compound & space group & system & theory & result \\
\hline
Cs4Y3LuGe4S12 & P-1 & - & ML-HSE06 & sub-bandgap reflectance 0.153 \\
Sr3Cr(BO3)3 & P-1 & at 300 K & ML-r²SCAN+U & four-phonon share of heat-carrying phonon scattering in per cent 5.8 \\
Rb₂AgBr₂Cl & Cmc2₁, no. 36 & - & ML-r²SCAN with spin–orbit coupling & conduction band spin-splitting energy 0.0 meV \\
SbYSi & P4/mmm, no. 123 & - & ML-r2SCAN & interband ε_2 at 1.25 eV 20.1 \\